C14H18CuMo4N10O13 (P-1) / ML-r2SCAN+rVV10 / universal elastic anisotropy (AU): 2.85
CaZn (Cmcm) / ML-r2SCAN / equivalent Debye temperature for the first phonon frequency moment: 236 K
Ba4AgS (Cmcm) / ML-r2SCAN / Debye temperature: 115 K
Mn2ZnAl (P4/mmm) / ML-r2SCAN / reflectance at the local minimum of the reflection spectrum: 43.6 %
Y2(SeO4)3 (P-42m) / ML-r2SCAN with spin–orbit coupling / r2SCAN gap with SOC: 4.89 eV
ScBrF6 (R-3) / ML-r2SCAN+U / universal elastic anisotropy (AU): 5.2
K2TaAsO6 (Fm-3m) / ML-r2SCAN / Debye temperature: 698 K
spinel Co2MnS4 / ML-r2SCAN / vibrational Helmholtz free energy at 100 K: 48.4 meV/atom
Ti6RhSe2 (R-3) / ML-r2SCAN / C44: 76.7 GPa
Ba2Sn10GeSe10S4 (Immm) / ML-r2SCAN+rVV10 / C66: 21.8 GPa
FrKTl2Cl8 (I-4) / ML-r2SCAN+rVV10 shifted to the HSE06 gap / real part of the complex refractive index at 589 nm: 1.82
GaCuAg10Rh12 (Cm) / ML-r2SCAN / C66: 55.0 GPa
Mo2Pt2SnGe (Pm) / ML-HSE06 / predicted minimum direct energy gap: 0.94 eV
MgTcCl6 (P-31m) / ML-r2SCAN+rVV10 shifted to the HSE06 gap / limiting efficiency of a 0.5-micrometre-thick solar cell based on the direct absorption spectrum: 2.9 %
SiHg2 (P4/mmm) / ML-r2SCAN / solar absorptance of an opaque sample: 41.9 %
La2NiZn (P4/mmm) / ML-r2SCAN / unscreened free-carrier plasma energy ħω_p: 4.39 eV